Estimates, from a fitted model

Columns: ML-estimated electrical resistivity [μΩ cm]; ML-estimated atomic volume [Å³]; ML-estimated bulk modulus K [GPa]; ML-estimated enthalpy of formation [eV/atom]
TmSn2As9: 125 22.9 54 -0.28
CaPd₂Sb₂: 26.1 22.0 80 -0.76
Ti2Te2Si: 93 21.5 39.8 -0.78
NdPt₃Ge: 91 18.22 147 -0.94
SiHf2C: 32.2 15.12 187 -0.91
Nb₅Ge₄: 124 16.53 178 -0.51
Hf4Rh2O: 276 16.60 186 -1.34
NdNb₆Ga₃Bi₂Sb₂: 159 20.6 108 -0.42
ScGe₃: 26.6 18.03 87 -0.48
SmNiIn (P6̄2m): 80 20.9 82 -0.52
CeP₂Ru₂: 118 16.44 116 -1.08
Sr₄In₂S: 138 33.3 34.4 -0.93
TaTi₃: 72 17.54 114 -0.03
Ti2Ga5: 34.1 15.98 106 -0.42
Ca0.75Ba0.25Cu1.86P2: 44.9 16.95 77 -0.67
NdAl₀.₃₂Si₁.₆₈: 60 20.8 82 -0.71
CeGaIn3.94Zn0.06: 53 25.0 62 -0.38
ZrMnSiNi: 151 13.99 160 -0.63
Dy₁₁Cd₉Pd₄ (Cmmm): 55 24.1 71 -0.58
Ti₀.₉Ni₀.₁B₁.₉₇ (P6/mmm): 17.1 8.50 236 -0.99
Sn₄Ir₂O: 126 19.33 138 -0.59